Approximate values: calculated results with some random noise added.

As for H diffusing interstitially in tetragonal stannous oxide (P4/nmm, charge state +1), the migration energy for two-dimensional diffusion in the (0 0 1) plane with approximate HSE comes out at 1.1 eV.
The approximate r²SCAN functional places the ΔEm for 3D migration for Ca migration by the interstitial mechanism in AlAs (F-43m, zinc-blende, charge +2) at about 1.58 eV.
The approximate r²SCAN migration energy for two-dimensional diffusion in the (0 0 1) plane for Zr diffusing interstitially in hexagonal lanthana (P-3m1, charge state +2, unpaired electrons: 2) is 2.4 eV.
The value we adopt for the approximate r²SCAN migration barrier height along [0 0 1] of vanadium diffusing interstitially in β-gallium(III) oxide (C2/m, charge state +3, unpaired electrons: 2) (remark: In r2SCAN a form with the displaced host atom further from the guest, or the host further rearranged, lies up to 0.2 eV below the lowest compact form) is about 0.5 eV.
Approximate r²SCAN ΔEm for 3D migration for Sn migration by the vacancy mechanism in Nb (Im-3m, bcc, on Nb's site, paired with a vacancy of Nb): about 0.7 eV.
Applied to diffusion of the Sr_{Ti}-v_{Ti} complex in anatase titania (I4_1/amd, charge state -6) (remark: The guest and the vacancy have formal charges of one sign, so they may repel, and be kept together only by the definition), approximate r²SCAN gives the migration barrier height along [1 0 0] as about 2.18 eV.
Here the migration barrier height along [0 0 1] for In diffusing interstitially in polar orthorhombic hafnia (Pca2_1, charge state +1) is given by approximate r²SCAN as about 1.25 eV.
Property: ΔEm for 3D migration; system: H diffusing interstitially in zinc-blende gallium antimonide (F-43m, charge state +1); approximate r²SCAN value: about 0.80 eV.
The value we adopt for the approximate r²SCAN ΔEm for 3D migration of Au diffusing interstitially in bixbyite yttria (Ia-3, charge state +1) is 0.9 eV.
Note that the approximate r²SCAN migration energy for two-dimensional diffusion in the (0 0 1) plane for Ti diffusing interstitially in rhombohedral yttrium oxyfluoride (R-3m, charge state +2, unpaired electrons: 2) (remark: 1 of the search's elastic bands or relaxations gave no result, which could hide a lower path; r2SCAN's barrier changed by +0.44 eV from the smaller supercell to the larger, so it may not be converged in the cell's size; In r2SCAN the search met a form with two or more host atoms on other elements' sites, 3.8 eV under the path's top) is 4.53 eV.
Property: ΔEm for 3D migration; system: diffusion of the Fe_{In}-v_{In} complex in zinc-blende indium(III) phosphide (F-43m, charge state -3, unpaired electrons: 5); approximate HSE value: about 1.90 eV.
Approximate r²SCAN ΔEm for 3D migration for vanadium migration by the vacancy mechanism in Ir (Fm-3m, fcc, on Ir's site, paired with a vacancy of Ir): 2.26 eV.
In this work, the migration energy for two-dimensional diffusion in the (0 0 1) plane for In diffusing interstitially in rhombohedral yttrium oxyfluoride (R-3m, charge state +3) (remark: r2SCAN's barrier changed by +0.36 eV from the smaller supercell to the larger, so it may not be converged in the cell's size; In r2SCAN the search met a form with two or more host atoms on other elements' sites, 3.2 eV under the path's top; The lowest form's or the saddle's largest moves, in the smaller cell and then in HSE06, add up to over 0.8 Å, so HSE06's value is less sure) at the approximate r²SCAN level is about 3.76 eV.
